{"formula": "MgZn₂Se₃", "sg": "Cmc2₁", "xc": "ML-r²SCAN shifted to the HSE06 gap", "ideal solar cell efficiency η (thickness L = 0.5 μm, direct absorption) [%]": 6.2}
{"formula": "Na₂VTe₃", "sg": "P1̄", "xc": "ML-r²SCAN shifted to the HSE06 gap", "ideal solar cell efficiency η (thickness L = 0.5 μm, direct absorption) [%]": 28.9}
{"formula": "C₃₂H₃₆MnN₄", "sg": "C2", "xc": "ML-r²SCAN+rVV10 shifted to the HSE06 gap", "ideal solar cell efficiency η (thickness L = 0.5 μm, direct absorption) [%]": 0.6}
{"formula": "LaFeTe3", "sg": "I222", "xc": "ML-r²SCAN+rVV10 shifted to the HSE06 gap", "ideal solar cell efficiency η (thickness L = 0.5 μm, direct absorption) [%]": 17.3}
{"formula": "C₂₉F₃₂N₄O₄", "sg": "I4̄", "xc": "ML-r²SCAN+rVV10 shifted to the HSE06 gap", "ideal solar cell efficiency η (thickness L = 0.5 μm, direct absorption) [%]": 0.2}
{"formula": "CdYO(AsO₄)", "sg": "C2/c", "xc": "ML-r²SCAN shifted to the HSE06 gap", "ideal solar cell efficiency η (thickness L = 0.5 μm, direct absorption) [%]": 0.1}
{"formula": "C₂Br₄", "sg": "P2₁/c", "xc": "ML-r²SCAN+rVV10 shifted to the HSE06 gap", "ideal solar cell efficiency η (thickness L = 0.5 μm, direct absorption) [%]": 0.0}
{"formula": "MgOsO₃", "sg": "R3c", "xc": "ML-r²SCAN shifted to the HSE06 gap", "ideal solar cell efficiency η (thickness L = 0.5 μm, direct absorption) [%]": 28.0}
{"formula": "KNa₂FeS₆", "sg": "P1", "xc": "ML-r²SCAN+U+rVV10 shifted to the HSE06 gap", "ideal solar cell efficiency η (thickness L = 0.5 μm, direct absorption) [%]": 21.7}
{"formula": "KInNiF₆", "sg": "Imma", "xc": "ML-r²SCAN+U shifted to the HSE06 gap", "ideal solar cell efficiency η (thickness L = 0.5 μm, direct absorption) [%]": 0.0}
{"formula": "Y2W3O12", "sg": "Pbcn", "xc": "ML-r²SCAN shifted to the HSE06 gap", "ideal solar cell efficiency η (thickness L = 0.5 μm, direct absorption) [%]": 0.0}
{"formula": "K₆BaBr₈", "sg": "P1̄", "xc": "ML-r²SCAN shifted to the HSE06 gap", "ideal solar cell efficiency η (thickness L = 0.5 μm, direct absorption) [%]": 0.0}